A fitted model's guesses for known or invented materials (not first-principles results).

Calculations on non-crystalline zirconium-molybdenum-iron (79 at.% Zr, 17 at.% Mo and 4 at.% Fe) with ML-r2SCAN meta-GGA (remark: a learned potential made the glass) yield a formation energy relative to the pure elements of 0.14 eV atom⁻¹.